| Crystal | Symmetry | System | Functional | Median τ of heat-carrying phonons [ps] |
|---|---|---|---|---|
| SrSiGeTe4 | No. 82 | T/K = 300 | ML-r2SCAN | 4.9 |